According to ML-r2SCAN+rVV10, RhSbSe in Pmn21 has a K_0 of 125 GPa.
According to ML-DFT-r2SCAN, Ag2Ta6N5 in P-3m1 has a K_0 of 250 GPa.
According to ML-r2SCAN with HSE06 band edges, Mg_As in BeSiAsP in Cc (remark: further charges may be stable) has a (-1/0) charge transition level above the VBM of 0.91 eV.
According to ML-r2SCAN+rVV10, glassy Si–C–N–H (23 at.% Si, 46 at.% C, 19 at.% N and 12 at.% H, mass density 2.474 g cm⁻³) (remark: a learned potential made the glass) has a formation energy per atom (E_form) of -0.05 eV per atom.
According to ML-DFT-HSE06, the Li2CeMgSe4(010) surface in P2/m (from the bulk band edges) has an ionization energy of 6.02 eV.
According to ML-DFT-r2SCAN, the (100) surface of AlHf3N5 in C2/m (from the bulk band edges) has an ionization energy of 4.55 eV.
According to ML-DFT-r2SCAN, La5Co2Te3PdO3 in F-43m has a plasma frequency ω_p of 1.14 eV.
At the ML-DFT-r2SCAN level, YGa6Sb3Se6 in P-1 shows a K_0 of 37.1 GPa.